Estimates from a network trained on simulations for known or invented materials (not first-principles results)

Q: What does ML-r2SCAN+rVV10 with HSE06 band edges give for the Rh(111)–1L-GaTe interface (remark: this method failed a lab check)?
A: The E$_c$ − E$_F$ at the interface is 0.87 eV.

Task: estimate the ML-r2SCAN result for amorphous SiO2/HfO2 with an oxide layer of 75% Th and 25% Ba (remark: a learned potential made the glass; this method failed a lab check; the HfO2 is largely crystalline).
Answer: shift in threshold voltage -0.715 V

Task: estimate the ML-r2SCAN result for FeSiN2 [C2/m] (at 300 K).
Answer: lattice thermal conductivity without isotope scattering 30.5 W/m·K

Task: estimate the ML-HSE06 result for 84SiO$_2$-6.4La$_2$O$_3$-9.6TiO$_2$ glass (mol%) (remark: a learned potential made the glass).
Answer: predicted band gap including tail states 5.06 eV

Task: estimate the ML-HSE06 + SOC result for the junction between Ga$_{0.3125}$In$_{0.6875}$As and MgSe grown on InP(001) (remark: this method failed a lab check).
Answer: conduction-band offset (MgSe minus In$_{0.6875}$Ga$_{0.3125}$As) 1.16 eV

Task: estimate the ML-r2SCAN result for largely disordered Lu3W on amorphous HfO2 (remark: a learned potential made the glass).
Answer: rigid work of separation 4.52 J m⁻²

Task: estimate the ML-HSE06 result for intermetallic LaBe$_5$ [F$\bar{4}$3m].
Answer: predicted bandgap energy 0.00 eV

Task: estimate the ML-r2SCAN result for intermetallic Sr$_2$RhAu$_3$Al$_4$ [P$\bar{4}$m2].
Answer: unscreened plasma frequency 4.48 eV

Q: What does an ML model of a dielectric-dependent hybrid + SOC give for the SrxCa1−xSnO3 (x = 0.5)/KTaO3 interface on BiAl0.25Sc0.75O3(001) (remark: this method failed a lab check)?
A: The valence-band offset (Sr$_{0.5}$Ca$_{0.5}$SnO$_3$ minus KTaO$_3$) is -0.49 eV.

Q: What does ML-r2SCAN+rVV10 with HSE06 band edges give for a half-Heusler HoNiSb(110)/orthorhombic CaB$_2$O$_4$(001) stack (remark: 4f levels left out)?
A: The valence-band offset (HoNiSb minus CaB$_2$O$_4$) is 4.80 eV.

Task: estimate the ML-r2SCAN+rVV10 result for amorphous Ge71Si29 oxide (remark: a learned potential made the glass).
Answer: material density 3.22 g/cm3

Q: What does ML-r2SCAN on a learned potential's paths give for Cu migration by the interstitial mechanism in Cu3AuTe4 [I-42m] (path: the easiest)?
A: The barrier height for migration is 0.17 eV.